At the ML-r²SCAN level, N4SnZn4 in P31m, no. 157 shows a cohesive energy of 3.15 eV/atom.

At the ML-r2SCAN+rVV10 level, As2SZn4 in Pbcn, no. 60 shows a cohesive energy of 2.61 eV/atom.

At the ML-r²SCAN level, Sc4Pd3S in P63/mmc shows a cohesive energy of 5.05 eV/atom.

According to ML-r²SCAN, Pd3Te2 in Cmc2_1, no. 36 has a cohesive energy of 3.68 eV/atom.